A fitted model's guesses for real and hypothetical materials.

When Li at the Ca position in rhombohedral CaMg$_3$C$_4$O$_{12}$ in R32 is calculated with ML-DD-RSH-CAM (remark: further charges may be stable), the trap level E$_t$ − E$_v$ (-/0) is 2.46 eV.
We ran ML-r²SCAN with HSE06 band edges on Ta on Ge's site in BiGeTaO6 in P312 (remark: further charges may be stable) and found that its trap level E$_t$ − E$_v$ (-/0) is 3.24 eV.
When N on As's site in MgSiAs2 in I-42d is calculated with ML-HSE06 (remark: further charges may be stable), the trap level E$_t$ − E$_v$ (-/0) is 1.80 eV.
When As at the S position in monoclinic strontium silver scandium sulfide SrAgScS$_3$ in P2$_1$/m is calculated with ML-DD-RSH-CAM (remark: further charges may be stable), the trap level E$_t$ − E$_v$ (-/0) is 0.61 eV.
When Mg on Al's site in Ag2GaAlSe4 in I-4 is calculated with ML-HSE06 (remark: further charges may be stable), the trap level E$_t$ − E$_v$ (-/0) is 0.06 eV.
We ran ML-r²SCAN with HSE06 band edges on F at the S position in monoclinic IrSiS in P2$_1$/c (remark: further charges may be stable) and found that its trap level E$_t$ − E$_v$ (-/0) is 1.45 eV.
We ran ML-HSE06 on N at the O position in monoclinic YOF (yttrium oxyfluoride) in P2$_1$/c (remark: further charges may be stable) and found that its trap level E$_t$ − E$_v$ (-/0) is 2.55 eV.
When Cr on Sb's site in Ba4Sb6O19 in I23 is calculated with ML-HSE06 (remark: further charges may be stable), the trap level E$_t$ − E$_v$ (-/0) is 1.43 eV.